Surrogate-model predictions

## monoclinic HfO2 [P21/c], complex of Si at a site normally held by O and Sc on the Hf sublattice at nearest-neighbour separation
ML-predicted HSE06 results
E_B (neutral): 3.08 eV

## 4H-SiC, Cl on C's site next to Se on Si's site
surrogate HSE06 results
binding energy of the complex formed via Cl_C(-1) + Se_Si(0) → Cl_C–Se_Si(-1): 1.85 eV